Machine-learning estimates, not calculations

film of rhombohedral LiPb(112̄0) on orthorhombic BaZnF₄(010) / ML-predicted r2SCAN+rVV10 (remark: this method failed a lab check: work of separation) / work of separation: 0.56 J/m²
Pm-3m ScAl3(100) on F-43m ZnSe(100) / ML-predicted r2SCAN+rVV10 (remark: this method failed a lab check: work of separation) / work of separation: 1.36 J/m²
Pb(001) on B-ended VB2(0001) (aluminium diboride structure) / ML-predicted r2SCAN+rVV10 (remark: this method has passed no lab check, and failed one on pairs that react) / work of separation: 1.55 J/m²
film of fcc Au(100) on orthorhombic Hf₃AlN(021) / ML-predicted r2SCAN+rVV10 / work of separation: 4.1 J/m²